Task: estimate the ML-r2SCAN result for RbNa3SnO4 [I41/a, no. 88].
Answer: hole effective mass 14 m0

Task: estimate the ML-r2SCAN result for CsLiTiF6 [P-31c, no. 163].
Answer: bulk modulus 25 GPa

Task: estimate the ML-r²SCAN+rVV10 result for ordered CoSb0.5P0.5 [P-6m2, no. 187].
Answer: predicted Eg 0.0 eV

Task: estimate the ML-r2SCAN result for Mg2MnTaO4 [P2/m, no. 10].
Answer: plasma frequency ωp 2.6 eV

Q: What does ML-r2SCAN give for La9Ge12Ru4Pt2Rh6 [P1, no. 1]?
A: The predicted Eg is 0.0 eV.

Q: What does ML-r²SCAN+rVV10 give for a Pnma SrCaGe(100)/P21/m TiS3(001) junction (remark: this method failed a lab check)?
A: The interfacial work of separation is 1.2 J/m2.

Q: What does ML-r²SCAN+rVV10 give for DySi3O [R-3m, no. 166]?
A: The G is 68 GPa.

Q: What does ML-HSE06 + spin-orbit coupling give for In0.375Ga0.625As0.0625Sb0.9375/InAs on In0.125Al0.875Sb(001) (remark: this method failed a lab check)?
A: The conduction-band edge of InAs above that of In0.375Ga0.625As0.0625Sb0.9375 is -0.6 eV.

Task: estimate the ML-r²SCAN+rVV10 with HSE06 band edges result for Au(001) on BaO(001) (rock salt structure).
Answer: n-type barrier height 2.3 eV

Q: What does ML-r2SCAN give for amorphous SiO2/HfO2 with an oxide layer of 50% Pb and 50% Pa (remark: a learned potential made the glass; this method failed a lab check; the HfO2 is largely crystalline)?
A: The ΔVt is -0.48 V.

Task: estimate the ML-r2SCAN result for FeSi3 on an a-HfO2 substrate (remark: a learned potential made the glass).
Answer: ideal work of separation with unrelaxed surfaces 1.6 J/m2

Q: What does ML-r²SCAN+rVV10 give for a Ccce AuSn4(010)/Pnnm FeSe2(101) junction (remark: this method failed a lab check)?
A: The interfacial work of separation is 0.9 J/m2.